| Crystal | Method | Density [g/cm³] |
|---|---|---|
| amorphous Si6Ge4Te90 | an ML model of a learned potential | 5.49 |